Formula	Space group	Theory	Solar absorptance α_s (opaque) [%]
Y2CoAgB	P-1	ML-r²SCAN	45.3